compound	symmetry	method	predicted energy gap [eV]
Ac2(CO2)OCl	Cmmm	ML-HSE06	3.4
Pt2BeSnSSe3	Cm	ML-HSE06	0.1